# Estimates from a network trained on simulations for known or invented materials

amorphous As73Sr27 oxynitride with 40% N by an ML model of a learned potential → density 4.2 g/cm³
amorphous Sb34Ge11Ta55 by ML-r2SCAN+rVV10 (remark: a learned potential made the glass) → density 11.8 g/cm³
triclinic Na2Cd(SeO4)2·2H2O (space group No. 2) by ML-HSE06 → estimated band gap 5.2 eV
triclinic AmRbO3 (space group No. 2) by ML-r2SCAN → electron effective mass 7 m_e
tetragonal ZnZr4Mg (space group No. 123) by ML-r2SCAN (remark: without LO-TO splitting) → highest zone-center phonon 235 cm-1
rhombohedral Mg8Ca3Sr (space group No. 160) by ML-r2SCAN → plasma frequency 4.6 eV
orthorhombic InEuCa (space group No. 62), (1 1 2)-oriented surface by ML-RPBE → adsorption energy of O by RPBE -2.3 eV
Mg3Al2Zn6Ga5 (space group C2/m) by ML-r2SCAN → bulk modulus 68 GPa